ML estimates for known or invented materials (not simulated directly)

ML-r²SCAN run on (010) Al5 B3 C6 surface (Cm) finished: IP = 4.70 eV
ML-r2SCAN+U+rVV10 run on F8 V1 Zr1 (Pmna) finished: predicted E_g = 1.76 eV
ML-r²SCAN run on PrCoGa (Pnma), (100) surface finished: surface energy γ = 1.25 J/m²
ML-HSE06 run on Sr6PdO8 (P-1) finished: predicted E_g = 2.91 eV
ML-r2SCAN+rVV10 with HSE06 band edges run on Td-MoTe2 contact to WSi2N4 monolayer (remark: this method failed a lab check) finished: Φ_Bn = 1.68 eV
ML-r²SCAN run on Li11 Sb5 Zr1 (Cm) finished: low-frequency dielectric constant = 16.8
ML-HSE06 + SOC run on InP/In0.1875Al0.8125As0.9375Sb0.0625 interface, strained to GaSb (001) (remark: this method failed a lab check) finished: conduction band offset of the second layer with respect to the first layer = 0.47 eV
ML-HSE06 + SOC run on AlP/In0.125Al0.375Ga0.5P interface, strained to GaAs (001) (remark: this method failed a lab check) finished: conduction band offset of the second layer with respect to the first layer = 0.33 eV
ML-RPBE run on (10-10) Fe2 Ge1 Mn2 surface (R-3m) finished: N adsorption energy (RPBE) = -0.99 eV
ML-r²SCAN run on Br12 N1 Y7 (Cm) finished: predicted E_g = 0.24 eV
ML-r²SCAN run on Ag (metallic silver), isolated Ru solute atom finished: enthalpy of solution from the pure element = 2.03 eV
ML-DD-RSH-CAM run on Mn2 Se2 Te1 Zn1 (Cmc21), gadolinium substitutional on zinc (Gd_Zn) (remark: further charges may be stable; 4f levels left out) finished: ε(+/0) − E_v = 2.72 eV